- IrO2(101) (rutile structure)–Al(111) interface: ML-r²SCAN+rVV10 (remark: this method failed a lab check) interfacial work of separation 3.87 J/m^2
- Zn(0001) on V2C(110) (ζ-Fe2N structure): ML-r²SCAN+rVV10 (remark: this method failed a lab check) interfacial work of separation 3.11 J/m^2
- Ti-terminated Ti3SiC2(0001) (312 MAX structure)–Ta(110) interface: ML-r²SCAN+rVV10 (remark: this method failed a lab check) interfacial work of separation 4.80 J/m^2
- InTaO4(−111) (wolframite structure)–Tl(0001) interface: ML-r²SCAN+rVV10 (remark: this method failed a lab check) interfacial work of separation 0.63 J/m^2
- MgF2(110) (rutile structure)–Sr(111) interface: ML-r²SCAN+rVV10 (remark: this method failed a lab check) interfacial work of separation 0.73 J/m^2
- La2SiO5(100) (X1 oxyorthosilicate structure)–Sn(100) interface: ML-r²SCAN+rVV10 (remark: this method failed a lab check) interfacial work of separation 0.70 J/m^2
- Na2O(110) (antifluorite structure)–Ni(111) interface: ML-r²SCAN+rVV10 (remark: this method failed a lab check) interfacial work of separation 1.23 J/m^2
- Pt-terminated PtCoO2(0001) (delafossite structure)–CoAl(110) interface: ML-r²SCAN+rVV10 (remark: this method failed a lab check) interfacial work of separation 5.54 J/m^2
- TaN-terminated Ta2N(11−21) (ε-Fe2N structure)–Bi(0001) interface: ML-r²SCAN+rVV10 (remark: this method failed a lab check) interfacial work of separation 1.48 J/m^2
- MgO(110) (rock salt structure)–Sr(001) interface: ML-r²SCAN+rVV10 (remark: this method failed a lab check) interfacial work of separation 1.42 J/m^2
- HfC(110) (rock salt structure)–Cu(111) interface: ML-r²SCAN+rVV10 (remark: this method failed a lab check) interfacial work of separation 3.67 J/m^2
- Ga2O3(01−12) (corundum structure)–Cu(001) interface: ML-r²SCAN+rVV10 (remark: this method failed a lab check) interfacial work of separation 1.52 J/m^2